Estimated by a model fitted to DFT

α-alumina (space group R-3c, rhombohedral), (K_i + Be_i) complex
functional: estimated HSE06
pair binding energy for Be_i[2+] + K_i[1+] -> (Be_i-K_i)[3+] (> 0 is attractive): -0.57 eV

diamond cubic silicon (space group Fd-3m, cubic), (Au_Si + Ag_Si) complex
functional: ML-estimated HSE06
pair binding energy for Fermi level at the conduction band minimum (> 0 is attractive): 1.43 eV